# Learned estimates of DFT results

ML-r2SCAN run on Ca3Hg2As4 (P21/c), (001) surface, from the bulk band edges finished: valence band maximum below the vacuum level = 3.92 eV
ML-r2SCAN+rVV10 run on ordered Nd2Te0.5Se2.5(10-1) slab (No. 11), from the bulk band edges (remark: 4f levels left out) finished: valence band maximum below the vacuum level = 5.10 eV
ML-HSE06 run on Ag2ZnZr2F14 (Pbam), (010) surface, from the bulk band edges finished: valence band maximum below the vacuum level = 9.79 eV
ML-HSE06 run on Ca6ScAs5 (P63/mcm), (10-11) surface, from the bulk band edges finished: valence band maximum below the vacuum level = 3.16 eV
ML-r2SCAN+rVV10 run on NdSCl (P21/c), (10-1) surface, from the bulk band edges (remark: 4f levels left out) finished: valence band maximum below the vacuum level = 6.11 eV
ML-HSE06 run on Dy2O2(GeN2) (No. 164), (0001) surface, from the bulk band edges (remark: 4f levels left out) finished: valence band maximum below the vacuum level = 6.20 eV
ML-HSE06 run on C18H14O4 (P-1), (023) surface, from the bulk band edges finished: valence band maximum below the vacuum level = 6.01 eV
ML-r2SCAN run on Ta9PO25(120) slab (No. 82), from the bulk band edges finished: valence band maximum below the vacuum level = 8.27 eV
ML-r2SCAN run on MgPt(CN)4(100) slab (No. 132), from the bulk band edges finished: valence band maximum below the vacuum level = 7.85 eV
ML-r2SCAN run on C17H18O4 (C2/c), (110) surface, from the bulk band edges finished: valence band maximum below the vacuum level = 5.62 eV
ML-r2SCAN run on EuCuSF(112) slab (No. 129), from the bulk band edges finished: valence band maximum below the vacuum level = 2.99 eV
ML-r2SCAN+U run on Hf3Cu4Ir3Rh5O20(111) slab (No. 63), from the bulk band edges finished: valence band maximum below the vacuum level = 4.94 eV